# Neural-network predictions (not first-principles results)

S1 Se1 Ti1 (Imma) | ML-r²SCAN | heat of formation: -1.40 eV/atom